Surrogate-model predictions

Crystal & Space group & System & Method & Result \\
\hline
polar orthorhombic HfO2 & - & B on Hf's site next to Si on Hf's site & ML-estimated HSE06 & binding energy (positive if they attract) (B_Hf(0) + Si_Hf(+1) → B_Hf–Si_Hf(+1)) 1.04 eV \\
wurtzite ZnO & - & complex of In at a site normally held by Zn and substitutional Cl on the O site at nearest-neighbour separation & surrogate HSE06 & binding energy (positive if they attract) (between neutral defects) -0.79 eV \\
zinc-blende GaAs & - & nearest-neighbour configuration of As substituting for Ga and substitutional Al on the Ga site & ML-predicted HSE06 & energy gain upon Al_Ga(0) + As_Ga(+2) → Al_Ga–As_Ga(+2) -0.01 eV \\
InGaZnO4 & P2/m & Ga-on-O substitution paired with Hf substituting for In at nearest-neighbour distance, an ordered alloy & ML-predicted HSE06 & pair binding energy at total charge 0 0.64 eV \\